These calculated values have been blurred a little, so none is exact

Within approximate r2SCAN, palladium migration by the interstitial mechanism in GaN [P63mc] (wurtzite, charge +2, unpaired electrons: 2) (remark: If the spin changes on the way, to 0 unpaired electrons, the barrier in r2SCAN could be as low as 0.41 eV; If the spin changes on the way, to 0 unpaired electrons, the barrier in HSE06 could be as low as 0.44 eV) is found to have a diffusion barrier (within the (0 0 1) plane) of 0.33 eV.
Ca on Hf's site next to Zr on Hf's site in monoclinic HfO2 was studied in approximate HSE06 (remark: the host may rearrange around Ca_Hf–Zr_Hf(0); the host may rearrange around Ca_Hf(0)), where its binding energy at E_F = the host's own trapped hole's level equals 0.38 eV.